Rough figures, taken from calculations and perturbed at random

Within approximate HSE06, the complex formed by H at an interstitial site and H at an interstitial site in zirconium silicate (ZrSiO4) [#141] is found to have an ε(0/2-) − Ev of 5.6 eV.